Machine-learning estimates, not calculations

surrogate r2SCAN+rVV10 run on Pmmn Cu3Ge(001) on R-3m RbSmSe2(10-11) (remark: this method failed a lab check: work of separation) finished: work of separation = 0.6 J/m²
surrogate r2SCAN+rVV10 run on P63/mmc Zr3Al3C5(0001) on Fdd2 PdF4(110) (remark: this method failed a lab check: work of separation) finished: work of separation = 7 J/m²
surrogate r2SCAN+rVV10 run on Ni3S2 (10-11) deposited on Ni3Sn4 (100) finished: work of separation = 2.1 J/m²
surrogate r2SCAN+rVV10 run on Hf5Ge3 (10-10) deposited on SrTiN2 (001) (remark: this method failed a lab check: work of separation) finished: work of separation = 2 J/m²
surrogate r2SCAN+rVV10 run on Y4C5 (010) deposited on TiS3 (101) (remark: this method failed a lab check: work of separation) finished: work of separation = 2.4 J/m²
surrogate r2SCAN+rVV10 run on LaSn3 (110) deposited on PbTe (100) (remark: this method failed a lab check: work of separation) finished: work of separation = 0.8 J/m²
surrogate r2SCAN+rVV10 run on tetragonal MoO2 (100) deposited on CaCO3 (10-14) (remark: this method failed a lab check: work of separation) finished: work of separation = 0.8 J/m²
surrogate r2SCAN+rVV10 run on TiAlN2 (110) [rock salt (100)] deposited on VB (001) finished: work of separation = 3.1 J/m²
surrogate r2SCAN+rVV10 run on Pd2Si (10-10) deposited on TbHg (110) finished: work of separation = 2.8 J/m²
surrogate r2SCAN+rVV10 run on Cu2CdGeSe4 (001) deposited on PtGeSe (010) finished: work of separation = 0.7 J/m²
surrogate r2SCAN+rVV10 run on monoclinic MoO2 (100) deposited on AlPO4 (10-10) (remark: this method failed a lab check: work of separation) finished: work of separation = 1.6 J/m²
surrogate r2SCAN+rVV10 run on BaNbO3 (100) deposited on LaTe (100) finished: work of separation = 1.2 J/m²
surrogate r2SCAN+rVV10 run on PdGa (110) deposited on Pb3O4 (100) (remark: this method failed a lab check: work of separation) finished: work of separation = 1.5 J/m²
surrogate r2SCAN+rVV10 run on Cu2CdSnS4 (001) deposited on AlAs (100) finished: work of separation = 1.1 J/m²
surrogate r2SCAN+rVV10 run on TaGe2 (10-10) deposited on hexagonal CdS (11-20) (remark: this method failed a lab check: work of separation) finished: work of separation = 1.4 J/m²
surrogate r2SCAN+rVV10 run on Pd3S (001) deposited on La2Hf2O7 (110) (remark: this method failed a lab check: work of separation) finished: work of separation = 0.9 J/m²
surrogate r2SCAN+rVV10 run on Pd (110) deposited on NaF (100) (remark: this method failed a lab check: work of separation) finished: work of separation = 0.5 J/m²
surrogate r2SCAN+rVV10 run on Ti (0001) deposited on CoSi (111) finished: work of separation = 5 J/m²
surrogate r2SCAN+rVV10 run on Fd-3m PrPt2(100) on Fm-3m RbBr(100) (remark: this method failed a lab check: work of separation) finished: work of separation = 0.5 J/m²
surrogate r2SCAN+rVV10 run on TiH2 (101) deposited on AlInN2 (010) [wurtzite (10-10)] (remark: this method failed a lab check: work of separation) finished: work of separation = 2.7 J/m²
surrogate r2SCAN+rVV10 run on Co2MnGe (110) deposited on PtSi (101) finished: work of separation = 3.2 J/m²
surrogate r2SCAN+rVV10 run on Cu15Si4 (110) deposited on Ru (10-11) finished: work of separation = 4.6 J/m²
surrogate r2SCAN+rVV10 run on TeO2 (100) deposited on InF3 (01-12) finished: work of separation = 0.4 J/m²
surrogate r2SCAN+rVV10 run on Mo3Si (111) deposited on Ba2NF (01-12) (remark: this method failed a lab check: work of separation) finished: work of separation = 0.9 J/m²